## amorphous Ta91Sc9 oxynitride with 8% N
an ML model of a learned potential results
density ρ: 6.09 g/cc

## amorphous As74Ta26 oxynitride with 21% N
an ML model of a learned potential results
density ρ: 4.97 g/cc

## a-Ge$_{30}$Bi$_{24}$Se$_{29}$Te$_{17}$
an ML model of a learned potential results
density ρ: 5.32 g/cc

## amorphous Sb25As7Te47Se21
an ML model of a learned potential results
density ρ: 5.65 g/cc

## amorphous Si70Y30 oxynitride with 20% N
an ML model of a learned potential results
density ρ: 3.36 g/cc

## amorphous 63.7TiO$_{2}$-24.6SiO$_{2}$-11.7Al$_{2}$O$_{3}$ (mol%)
an ML model of a learned potential results
density ρ: 3.46 g/cc

## amorphous 69.3SiO$_{2}$-19Ta$_{2}$O$_{5}$-11.8La$_{2}$O$_{3}$ (mol%)
an ML model of a learned potential results
density ρ: 4.53 g/cc

## amorphous 59.9SiO$_{2}$-33.2MgO-7Al$_{2}$O$_{3}$ (mol%)
an ML model of a learned potential results
density ρ: 2.50 g/cc

## a-Sb$_{35}$Te$_{65}$
an ML model of a learned potential results
density ρ: 6.08 g/cc

## a-Si$_{10}$S$_{63}$Se$_{27}$
an ML model of a learned potential results
density ρ: 2.45 g/cc

## a-Te$_{32}$Al$_{11}$S$_{41}$Se$_{16}$
an ML model of a learned potential results
density ρ: 4.04 g/cc

## amorphous 55.3SiO$_{2}$-17.6Al$_{2}$O$_{3}$-27.1MgO (mol%)
an ML model of a learned potential results
density ρ: 2.54 g/cc

## amorphous 49.7SiO$_{2}$-21.2Ta$_{2}$O$_{5}$-23MgO-6.1TiO$_{2}$ (mol%)
an ML model of a learned potential results
density ρ: 4.39 g/cc

## a-Si$_{0.42}$Y$_{0.32}$Sc$_{0.26}$O$_{0.891}$N$_{0.546}$
an ML model of a learned potential results
density ρ: 3.95 g/cc

## amorphous 40.8Al$_{2}$O$_{3}$-59.2SiO$_{2}$ (mol%)
an ML model of a learned potential results
density ρ: 2.56 g/cc

## amorphous 49.5SiO$_{2}$-45.3MgO-5.3Al$_{2}$O$_{3}$ (mol%)
an ML model of a learned potential results
density ρ: 2.60 g/cc

## amorphous Si29Ga7Ge16Te34Se14
an ML model of a learned potential results
density ρ: 4.35 g/cc

## amorphous Al60Si22La18 oxynitride with 10% N
an ML model of a learned potential results
density ρ: 3.61 g/cc

## a-Ge$_{49}$Te$_{51}$
an ML model of a learned potential results
density ρ: 5.37 g/cc

## a-Ge$_{24}$Ga$_{14}$As$_{4}$S$_{58}$
an ML model of a learned potential results
density ρ: 3.26 g/cc

## amorphous 88SiO$_{2}$-12TiO$_{2}$ (mol%)
an ML model of a learned potential results
density ρ: 2.24 g/cc

## amorphous 46.5SiO$_{2}$-37.2TiO$_{2}$-16.3Sc$_{2}$O$_{3}$ (mol%)
an ML model of a learned potential results
density ρ: 3.19 g/cc

## a-Ge$_{19}$Sb$_{18}$Te$_{63}$
an ML model of a learned potential results
density ρ: 5.72 g/cc

## a-Si$_{0.5}$Ti$_{0.25}$Al$_{0.25}$O$_{1.607}$N$_{0.179}$
an ML model of a learned potential results
density ρ: 2.76 g/cc

## amorphous Al42Ta25Y24Si9 oxide
an ML model of a learned potential results
density ρ: 5.00 g/cc

## amorphous 54SiO$_{2}$-23.4La$_{2}$O$_{3}$-22.6Y$_{2}$O$_{3}$ (mol%)
an ML model of a learned potential results
density ρ: 4.72 g/cc

## amorphous Sm29Ta25Si24Al22 oxide
an ML model of a learned potential results
density ρ: 5.16 g/cc

## amorphous 71SiO$_{2}$-29La$_{2}$O$_{3}$ (mol%)
an ML model of a learned potential results
density ρ: 4.31 g/cc

## a-Ge$_{56}$As$_{7}$Se$_{31}$S$_{6}$
an ML model of a learned potential results
density ρ: 4.61 g/cc

## a-As$_{14}$Ge$_{11}$Al$_{10}$Se$_{65}$
an ML model of a learned potential results
density ρ: 4.01 g/cc

## amorphous Te69Tb24Ta7 oxynitride with 36% N
an ML model of a learned potential results
density ρ: 5.32 g/cc

## amorphous 90.1SiO$_{2}$-8.2Al$_{2}$O$_{3}$-1.6Ta$_{2}$O$_{5}$ (mol%)
an ML model of a learned potential results
density ρ: 2.38 g/cc